Estimates from a network trained on simulations for possibly hypothetical materials

Ti₅TaZr₃ (space group C2/m)
functional: ML-r²SCAN
shear modulus μ: 41.2 GPa